Output of a DFT surrogate:

formula	space group	functional	theoretical density [g/cm³]
Ca₄MnMo₅N₅	No. 5	ML-optB86b-vdW	5.53